Approximate values from a learned model.

ordered GaSb0.75As0.25 (P-43m); ML-r2SCAN+rVV10; C_abs/V of a small sphere in water (700–1350 nm): 1.4 μm²/μm³
Ag2NiInF7 weberite; ML-r2SCAN+U shifted to the HSE06 gap; real part of the refractive index for E ∥ c at 589 nm: 1.6
Zr6V3ZnGa3Pt (P1); ML-r2SCAN; imaginary part of the dielectric constant due to interband transitions at 5 eV: 9
Y3P2Se (P-3m1); ML-r2SCAN; ratio of bulk modulus to shear modulus: 1.4
AsTiSbO6 (P312); ML-r2SCAN; energy separation between the two highest valence bands: 1.71 eV
Cu3Au(111) on SrMoO3(110) (cubic perovskite structure); ML-r2SCAN+rVV10; metal–substrate distance: 1.9 angstrom
cubic GaP(110) grown on rhombohedral Bi2GeTe4(0001); ML-r2SCAN+rVV10; potential step due to the interface dipole: 0.3 eV
P20H25NS5 (P1); ML-r2SCAN+rVV10; pressure coefficient of the band gap dE_g/dP: -113 meV/GPa